According to ML-r²SCAN with hybrid band edges, an a-Ta0.7Y0.3O2.2 gate dielectric on Ge (remark: a learned potential made the glass; this method failed a lab check) has an electron barrier from Ge into Ta0.7Y0.3O2.2 of 2.00 eV.